# Machine-learning estimates (not simulated directly)

Crystal & Space group & System & Functional & Predicted surface band gap [eV] \\
\hline
monoclinic ordered Sr$_{0.5}$Ca$_{0.5}$O & C2/m, monoclinic & (31$\bar{1}$) face & ML-r²SCAN & 3.1 \\
triclinic InP$_{2}$O$_{6}$ & P$\bar{1}$, triclinic & (010) face & ML-r2SCAN+U & 3.0 \\